README: all listed values are machine-learned estimates of what the stated method would give and should not be cited as calculations or measurements. Some random noise has been added.

Entry for the Zr(0001)/Sc2O3(110) (bixbyite structure) boundary decorated with S at 0.20 monolayer coverage (remark: this method failed a lab check: a work of adhesion's change between two substrates): ML-predicted r2SCAN+rVV10 film-substrate work of separation (including relaxation, with the impurity remaining on the surface where it is more stable) = 1.9 J/m2.
With ML-predicted r2SCAN+rVV10, the relaxed film-substrate work of separation for N-ended antiperovskite-type Ti3AlN(001) covered first with Cr at a coverage of 0.19 ML and then with Cr(110) (remark: this method has passed no lab check, and failed one on pairs that react) is 3.2 J/m2.
According to ML-predicted r2SCAN, the minimum segregation energy (interface minus semiconductor interior, at the most favourable site) for the Sb/Si(111) interface with the N interstitial (remark: an idealized interface) equals -1.0 eV.
The pairwise binding energy that ML-predicted HSE06 assigns to an interstitial Mo atom and the Cu-on-Ge substitution side by side in Ge (Fd-3m) (remark: all defects neutral) is 2.2 eV.
For the pairwise binding energy of one H atom in place of a host O atom and W at a site normally held by Al in adjacent positions in the Al2O3 (R-3c) lattice (remark: all defects neutral), ML-predicted HSE06 yields 0.75 eV.
For reference, the ML-predicted HSE06 pairing energy (isolated neutral defects minus neutral pair, positive if bound) for SiGe, ordered as zinc blende (the real alloy is random) with one Ni atom in an interstitial position sitting right next to Sb substituting for Ge is about 0.2 eV.
The ML-predicted HSE06 full dissociation energy (cost of separating the cluster into a vacancy and individual dopants, all neutral) for a vacancy decorated with three Bi and one Mg on adjacent substitutional sites in germanium is 6.0 eV.
The ML-predicted HSE06 result for the interstitial binding energy (relative to the existing neutral cluster and a distant neutral interstitial, positive if bound) of germanium containing an extra Co atom between lattice sites attached to the vacancy-centred AlV cluster is 2.9 eV.
If ML-predicted HSE06 is used for a complex of Bi substituting for Si and Ni on a host lattice site at nearest-neighbour separation in Si (Fd-3m), the resulting pair stabilization energy (energy saved by combining two neutral defects into a neutral complex) is about 1.52 eV.
For the segregation energy (minimum dopant energy over interface sites minus its energy within the semiconductor) of the Al_Si substitutional defect at the junction of YGe and Si(110) (remark: an idealized interface), ML-predicted r2SCAN yields -1.07 eV.
This section concerns a single C interstitial at the buried interface of BaSi6-covered Si(001) (remark: an idealized interface), whose bulk-to-interface segregation energy in ML-predicted r2SCAN is -2.7 eV.
System: Zn occupying one Si site at the interface of Si(110) with an overlayer of TiAl2 (remark: an idealized interface); functional: ML-predicted r2SCAN; segregation energy per atom (most stable interface position minus a position inside the semiconductor): about -1.8 eV.
According to ML-predicted r2SCAN, the interfacial dopant segregation energy for an interface between Ru (hcp) and Ge(001) containing interstitial Pd (remark: an idealized interface) equals about -1.77 eV.
Density functional theory with ML-predicted HSE06 puts the pair dissociation energy (energy needed to split the neutral pair into isolated neutral defects) for Co on the Mo sublattice directly beside the F_S substitutional defect in bulk 2H-MoS2 at about 1.8 eV.
ML-predicted HSE06 puts the trap binding energy (last interstitial only, all species neutral, positive if trapped) for silicon containing interstitial Pt attached to a monovacancy with one Te substituted in its first shell at 4.1 eV.
For reference, the ML-predicted r2SCAN work of separation (relaxed separated slabs minus the joined interface, per unit area, with the impurity on its preferred side) for CrB-type YSi(111) coated with Cr(110), with 5.3e14 atoms/cm² of O at the boundary (remark: not checked against measurements) is 2.18 J/m2.
The ML-predicted r2SCAN+rVV10 functional places the film-substrate work of separation (including relaxation, with the impurity remaining on the surface where it is more stable) for a layer of Al(111) on a substrate of Zr-ended ZrB2(0001) (aluminium diboride structure) with a sheet density of 6.6e14 O atoms per cm² sandwiched between them (remark: this method has passed no lab check, and failed one on pairs that react) at 1.74 J/m².
Note that the ML-predicted r2SCAN bulk-to-interface segregation energy for one Be atom in place of a host Si atom at the boundary between Si(001) and a film of amorphous Y0.8Al0.2O1.5 (remark: an idealized interface; a learned potential made the glass) is -1.10 eV.
